A machine-learned model estimated all of the following values to approximate the stated functional; they are not calculations or measurements. Some random noise has been added.

We report the ML-r2SCAN+rVV10 relaxed separation energy per unit area for a film of Au(111) on BeO(11-20) (wurtzite structure) with B at a dose of 2.0e14 cm^-2 at the interface (remark: this method failed a lab check: a work of adhesion's change between two substrates) as 0.49 J/m2.
Property: relaxed separation work; system: the Co(0001)-on-tetragonal zirconia-type ZrO2(001) interface carrying 3.9 atoms/nm² of S (remark: not checked against measurements); ML-r2SCAN value: 0.09 J/m².
The predicted relaxed interfacial work of separation for Pd(111) bonded to wurtzite-type ZnO(10-10) with B at 0.27 monolayer coverage in between (remark: this method failed a lab check: a work of adhesion's change between two substrates), using ML-r2SCAN+rVV10, is about 2.7 J/m².
We consider the In(101)/scheelite-type BaWO4(001) stack with Al impurities at 6.9e14 cm⁻² between the layers (remark: this method failed a lab check: a work of adhesion's change between two substrates), for which the ML-r2SCAN+rVV10 relaxed separation work is 0.8 J/m2.
Within ML-r2SCAN+rVV10, the work of separation for the In(101)/cubic perovskite-type SrMoO3(110) junction incorporating S at a coverage of 3/4 ML (remark: this method has passed no lab check, and failed one on pairs that react) comes to 1.34 J/m2.
At the ML-r2SCAN level, the relaxed work of separation (cost per unit area of detaching the film, with the impurity on the more favourable face) for a layer of NiAl(110) on a substrate of Ti2N(110) (anti-rutile structure) with a sheet density of 6.3e14 S atoms per cm² sandwiched between them (remark: not checked against measurements) is about 0.55 J/m².
The ML-r2SCAN functional places the relaxed film-substrate work of separation for a layer of NiAl(110) on a substrate of Li2O(110) (antifluorite structure) with Cl at a coverage of 0.62 ML sandwiched between them (remark: not checked against measurements) at 0.29 J/m2.
The table lists the ML-r2SCAN relaxed work of separation (impurity left on the energetically preferred surface) for the Ca(001)/Hf-ended HfB2(0001) (aluminium diboride structure) boundary decorated with 4.3 atoms/nm² of Zr (remark: not checked against measurements) as 1.7 J/m².
ML-r2SCAN | a layer of CoAl(110) on a substrate of rhombohedral MoB2-type MoB2(10-14) with N at an areal density of 7.1 nm^-2 sandwiched between them (remark: not checked against measurements) | relaxed separation energy per unit area | 2.58 J/m²
ML-r2SCAN+rVV10 | LaScO3(100) (orthorhombic perovskite structure) coated with NiAl(110), with an amount of Ti equivalent to 1/2 ML at the boundary (remark: this method failed a lab check: a work of adhesion's change between two substrates) | work of separation | about 2.11 J/m2
At the ML-r2SCAN level, the work of separation (relaxed separated slabs minus the joined interface, per unit area, with the impurity on its preferred side) for Zn(0001) on CrB-type NbB(111) with 6.1e14 B atoms per square centimetre between them (remark: not checked against measurements) is 1.9 J/m².
The ML-r2SCAN functional places the interfacial work of separation (both surfaces relaxed, impurity retained by the one that binds it more strongly) for an overlayer of Li(110) on wurtzite-type ZnO(10-10) with F at 5.0 atoms per nm² at the buried interface (remark: not checked against measurements) at 1.49 J/m2.
In the ML-r2SCAN+rVV10 description of a layer of Mo(110) on a substrate of Na2O(111) (antifluorite structure) with Mg impurities at 3.8e14 cm⁻² sandwiched between them (remark: this method failed a lab check: a work of adhesion's change between two substrates), the interfacial work of separation is about 1.6 J/m².
The entry for the interface between Au(111) and MoN-ended δ-MoN-type MoN(11-20) containing H impurities at 5.4e14 cm⁻² (remark: not checked against measurements) records the ML-r2SCAN relaxed work of adhesion as about 1.0 J/m2.
The ML-r2SCAN+rVV10 result for the impurity-modified work of separation of a film of Zn(0001) on rutile-type TiO2(110) with 3.9 atoms/nm² of Si at the interface (remark: this method failed a lab check: a work of adhesion's change between two substrates) is 0.89 J/m².
Checked the ML-r2SCAN relaxed separation work (lower of the values for leaving the impurity on the film or on the substrate) for Ag(111) bonded to Ta-ended ε-TaN-type TaN(0001) with 5.4e14 O atoms per square centimetre in between (remark: not checked against measurements) and got 1.0 J/m².
For Os(0001) deposited over an amount of C equivalent to 0.18 ML on monoclinic tungsten trioxide-type WO3(001) (remark: not checked against measurements), ML-r2SCAN gives the relaxed adhesion energy (work per area to split the interface, minimized over which surface keeps the impurity) as 0.54 J/m2.
